The following values are all machine-learning estimates of the named functional's results, rather than calculations or measurements. Some random noise has been added.

Result for the V_Zr defect with one Mn atom in place of a host Si atom as its nearest neighbour in ZrSiO4 (remark: all defects neutral), ML-predicted HSE06 level, pairwise binding energy: 3.0 eV.
The pair stabilization energy (energy saved by combining two neutral defects into a neutral complex) that ML-predicted HSE06 assigns to a complex of B on the Mo sublattice and H occupying one S site at nearest-neighbour separation in monolayer MoS2 is 1.44 eV.
The predicted association energy (energy released on pairing, with all species neutral) for BN (F-43m) containing the Co_i defect and S substituting for N as nearest neighbours, using ML-predicted HSE06, is about 1.2 eV.
According to ML-predicted HSE06, the binding energy (drop in energy from two distant neutral defects to one neutral pair) for one Al atom in place of a host Ga atom next to a single N atom replacing P in GaP equals 0.7 eV.
For the first-neighbour pair formed by one P atom in place of a host O atom and interstitial W in bixbyite In2O3, the binding energy (energy released when two neutral defects form a neutral pair) at the ML-predicted HSE06 level of theory is 2.4 eV.
The short answer is that the ML-predicted HSE06 binding energy for the nearest-neighbour configuration of the F-on-O substitution and substitutional Sr on the Ge site in rutile GeO2 (remark: all defects neutral) is 4.1 eV.
The value we adopt for the ML-predicted HSE06 binding energy of Bi substituting for O paired with P at a site normally held by O at nearest-neighbour distance in Si2N2O (remark: all defects neutral) is 0.8 eV.
The ML-predicted HSE06 data give the pair binding energy for θ-Al2O3 with Ba substituting for Al sitting right next to Mg on the Al sublattice (remark: all defects neutral) as 0.6 eV.
Modelling a pair of adjacent defects in zinc-blende CdTe comprising interstitial Ni and Se on the Te sublattice with ML-predicted HSE06, one finds that the neutral binding energy (referenced to the two isolated neutral defects, positive if pairing is favoured) is 0.0 eV.
The ML-predicted HSE06 result for the pair dissociation energy (energy needed to split the neutral pair into isolated neutral defects) of an extra Sc atom between lattice sites and Fe substituting for Ge side by side in quartz-type GeO2 is 5.1 eV.
Modelling a pair of adjacent defects in SiC (P63mc) comprising Co on the Si sublattice and interstitial N (remark: all defects neutral) with ML-predicted HSE06, one finds that the defect-defect binding energy is about 2.0 eV.
For a pair of adjacent defects in α-Al2O3 comprising substitutional Cl on the O site and an interstitial Fe atom (remark: all defects neutral), the pairwise binding energy expected from ML-predicted HSE06 is about -1.20 eV.
Based on ML-predicted HSE06, the pair stabilization energy (energy saved by combining two neutral defects into a neutral complex) for Ni at an interstitial site with the Hf interstitial as its nearest neighbour in BAs (F-43m) is estimated at 1.5 eV.
Next is Nb at a site normally held by Si next to Cu occupying one Si site in ZrSiO4 (I41/amd), where ML-predicted HSE06 puts the complex binding energy (sum of the two neutral formation energies minus that of the neutral pair) at 4.50 eV.
ML-predicted HSE06 predicts the neutral binding energy (referenced to the two isolated neutral defects, positive if pairing is favoured) for the S monovacancy in the first coordination shell of the Fe-on-Mo substitution in bulk 2H-MoS2 to be 2.0 eV.
Based on ML-predicted HSE06, the defect-pair binding energy for Na at a site normally held by Ga and Se on the O sublattice side by side in Ga2O3 (remark: all defects neutral) is estimated at 0.0 eV.
Going by ML-predicted HSE06, the neutral-pair binding energy for monolayer MoTe2 with Sb occupying one Mo site sitting right next to the vanadium adatom should be about 2.42 eV.
